Approximate values from a learned model for materials that may not exist:

Calculations on amorphous Ge12As13Te75 with ML-r2SCAN+rVV10 (remark: a learned potential made the glass) yield a density of 5.45 g/cm³. Calculations on Y5As4Te (C2/m) with ML-r2SCAN+rVV10 yield a plasma frequency of 3.28 eV. Calculations on a cubic ZrIr3(100)/cubic TmMg(100) junction with ML-r2SCAN+rVV10 (remark: this method failed a lab check) yield a work of separation of 5.24 J/m². With ML-r2SCAN+rVV10, we obtain for Fr2SnPoPdSe2 (C2/m, No. 12) a mean electron mass of 0.59 electron masses. Calculations on a cubic LaNi2(111)/tetragonal VNi3(101) junction with ML-r2SCAN+rVV10 (remark: this method failed a lab check) yield a work of separation of 3.96 J/m². With ML-r2SCAN with hybrid band edges, we obtain for amorphous BeO on AlGaAs2 (remark: a learned potential made the glass; this method failed a lab check) an electron barrier of 2.72 eV. With ML-DFT-r2SCAN, we obtain for the rubidium calcium cadmium fluoride Rb2CaCdF6 (P4/mbm, No. 127) an estimated band gap of 5.31 eV. With ML-r2SCAN with HSE06 band edges, we obtain for a terbium-on-strontium substitution in strontium sulfate (Pnma, No. 62) (in the growth that favours it most) (remark: further charges may be stable) a formation energy with Fermi level in mid gap of 1.02 eV. With ML-r2SCAN+rVV10, we obtain for Au(111) on Mg-ended KMgF3(001) (cubic perovskite structure) (remark: this method failed a lab check) a work of separation of 0.48 J/m². With ML-DFT-r2SCAN, we obtain for the cobalt copper nickel fluoride Co8Cu7NiF40 (C2, No. 5) a shear modulus of 36.6 GPa. Calculations on C12H30O24Sm2 (P-1, No. 2) with ML-r2SCAN+rVV10 yield a mean electron mass of 7.1 electron masses. With ML-DFT-r2SCAN, we obtain for the (331) surface of Hf6Co16Ge7 (Fm-3m) a surface energy of 2.25 J/m². With an ML model of the study of a defect (r2SCAN+rVV10, against HSE06's band edges), we obtain for an arsenic-on-tellurium substitution in tin ditelluride (I-42d, No. 122) (remark: further charges may be stable) a defect's formation energy in mid-gap, under the growth that favours it of 0.65 eV. Calculations on In8Ga5Sb4P9 (I-4m2, No. 119) with ML-DFT-HSE06 yield an electronic permittivity of 10.8. With ML-r2SCAN+rVV10, we obtain for amorphous Ge25As16Se59 (remark: a learned potential made the glass) a density of 4.29 g/cm³. Calculations on a ZrPt3 contact on BP(001) with ML-r2SCAN with HSE06 band edges (remark: this method failed a lab check) yield an electron barrier of 1.19 eV.